Estimates from a network trained on simulations for materials that may not exist (not simulated directly):

When FeILi$_6$NiO$_{10}$ (space group P1) is calculated with ML-r2SCAN, the effective mass of a hole (m*$_h$) is 7 m_e. We ran ML-r2SCAN on gadolinium palladium oxide (Gd$_4$PdO$_7$) (space group P$\bar{1}$) and found that its effective mass of a hole (m*$_h$) is 3.2 m_e. We ran ML-r2SCAN+U on AsKO$_5$V (space group Cm) and found that its effective mass of a hole (m*$_h$) is 9 m_e. When barium zirconium vanadium oxide (Ba$_2$ZrVO$_6$) (space group I4/mmm) is calculated with ML-r2SCAN+U, the effective mass of a hole (m*$_h$) is 5 m_e. We ran ML-r2SCAN+rVV10 on C6H14Bi2I8N2O4S2 (space group P21) and found that its effective mass of a hole (m*$_h$) is 2.1 m_e. We ran ML-r2SCAN+rVV10 on O$_{31}$Si$_{16}$ (space group P312) and found that its effective mass of a hole (m*$_h$) is 5 m_e. We ran ML-r2SCAN on Ba$_2$Ce$_3$Cs$_6$O$_{12}$Ra (space group P2/m) and found that its effective mass of a hole (m*$_h$) is 2.1 m_e. We ran ML-r2SCAN on Li2BeGeS4 (space group I-42m) and found that its effective mass of a hole (m*$_h$) is 1.0 m_e. We ran ML-r2SCAN on LaNaS$_6$Te$_2$ (space group P$\bar{1}$) and found that its effective mass of a hole (m*$_h$) is 1.0 m_e. When Ca2CuNbO6 (space group P21/c) is calculated with ML-r2SCAN, the effective mass of a hole (m*$_h$) is 4 m_e. We ran ML-r2SCAN+U on GeO$_9$Ta$_3$ (space group Cc) and found that its effective mass of a hole (m*$_h$) is 5 m_e. When Ag$_2$BaF$_{11}$LaTi (space group P2$_1$) is calculated with ML-r2SCAN, the effective mass of a hole (m*$_h$) is 20 m_e. We ran ML-r2SCAN on actinium silver selenide (AcAgSe$_2$) (space group P$\bar{4}$) and found that its effective mass of a hole (m*$_h$) is 0.7 m_e. When BrH$_2$O$_2$Tm (space group Cmc2$_1$) is calculated with ML-r2SCAN+rVV10, the effective mass of a hole (m*$_h$) is 1.3 m_e. When beryllium tungsten nitride (Be$_3$WN$_4$) (space group I$\bar{4}$2m) is calculated with ML-r2SCAN+rVV10, the effective mass of a hole (m*$_h$) is 1.1 m_e. When Cu$_6$HfO$_{10}$P$_2$ (space group P3) is calculated with ML-r2SCAN, the effective mass of a hole (m*$_h$) is 9 m_e.